{"formula": "AlPt5Te", "sg": "P4/mmm, no. 123", "xc": "ML-r2SCAN", "bulk modulus under hydrostatic loading [GPa]": 187}
{"formula": "Zn2MnSe3", "sg": "Cc", "xc": "ML-r²SCAN+U", "bulk modulus under hydrostatic loading [GPa]": 61}
{"formula": "Be3Si2Ge4O15", "sg": "C2/c", "xc": "ML-r2SCAN", "bulk modulus under hydrostatic loading [GPa]": 123}
{"formula": "Y4ScP5", "sg": "I4/m, no. 87", "xc": "ML-r2SCAN", "bulk modulus under hydrostatic loading [GPa]": 92}
{"formula": "Pd3GaBi2", "sg": "Cmc21, no. 36", "xc": "ML-r2SCAN", "bulk modulus under hydrostatic loading [GPa]": 100}
{"formula": "Ca3Mn2Ni7", "sg": "R-3m, no. 166", "xc": "ML-r2SCAN", "bulk modulus under hydrostatic loading [GPa]": 99}
{"formula": "Hf3Rh4P2Si2", "sg": "Immm, no. 71", "xc": "ML-r2SCAN", "bulk modulus under hydrostatic loading [GPa]": 209}
{"formula": "Sr4Al6S19", "sg": "I213", "xc": "ML-r2SCAN", "bulk modulus under hydrostatic loading [GPa]": 35}
{"formula": "B22H22CoN8O6Te2", "sg": "P-1", "xc": "ML-r²SCAN+rVV10", "bulk modulus under hydrostatic loading [GPa]": 17}
{"formula": "Li3Ca2NpS6", "sg": "C2/m", "xc": "ML-r2SCAN", "bulk modulus under hydrostatic loading [GPa]": 48}
{"formula": "UB2Sb", "sg": "R-3m, no. 166", "xc": "ML-r2SCAN", "bulk modulus under hydrostatic loading [GPa]": 81}
{"formula": "Sr2Sn3S8", "sg": "C2/m", "xc": "ML-r²SCAN+rVV10", "bulk modulus under hydrostatic loading [GPa]": 54}